Task: estimate the ML-r2SCAN+rVV10 result for Mg₂₀Be₃ZnSb₁₆ (space group P2₁) (remark: without LO-TO splitting).
Answer: highest-frequency Γ mode without LO–TO splitting 383 cm-1

Q: What does ML-r2SCAN+rVV10 give for W₃Te₂Se₄ (space group P6̄m2)?
A: The ΔE_f is -0.39 eV/atom.

Task: estimate the ML-HSE result for GaY₃O₆ (space group P1̄) (remark: without LO-TO splitting).
Answer: highest-frequency Γ mode without LO–TO splitting 702 cm-1

Q: What does ML-DD-r2SCANH with spin-orbit coupling give for Ba2NbVSi4S12 (space group C2/m)?
A: The predicted energy gap is 1.87 eV.